Surrogate-model predictions

monoclinic hafnium oxide in P21/c, interstitial H atom adjacent to a Hf interstitial (H_i–Hf_i)
functional: surrogate HSE06
remark: shallow levels aren't counted
(-1/-2) level relative to the valence band maximum: 5.6 eV